Output of a DFT surrogate for materials that may not exist (not first-principles results):

Compound & Symmetry & Case & Functional & Migration barrier [eV] \\
\hline
AgBiO2 & R-3m & Ag migration by the interstitial mechanism, charge: 1, path: the easiest & ML-HSE06 on a learned potential's paths & 0.2 \\
nickel(II) sulfide & P4_2/m & vacancy-mediated Ni self-diffusion, ion charge: 2, path: the easiest & ML-r²SCAN on a learned potential's paths & 1.2 \\
CaRh2O(BO3)2 & R-3c & Ca interstitial migration, ion charge: 2, path: the easiest & ML-r²SCAN on a learned potential's paths & 0.9 \\
Mg9Sb2As4 & P2/c & vacancy-mediated Sb self-diffusion, ion charge: 1, path: the easiest & ML-r²SCAN+rVV10 on a learned potential's paths & 1.5 \\
thorium mononitride & Pnma & vacancy-mediated N self-diffusion, path: the easiest & ML-r²SCAN on a learned potential's paths & 2.0 \\
Ca7RhN6 & Ibam & vacancy-mediated N self-diffusion, ion charge: -3, path: the easiest & ML-r²SCAN on a learned potential's paths & 1.6 \\
calcium telluride & Fm-3m & Ca interstitial migration, ion charge: 2, path: the easiest & ML-r²SCAN+rVV10 on a learned potential's paths & 0.8 \\
Ba2Ni2Y2O & I4/mmm & Ba interstitial migration, ion charge: 2, path: the easiest & ML-HSE06 on a learned potential's paths & 0.4 \\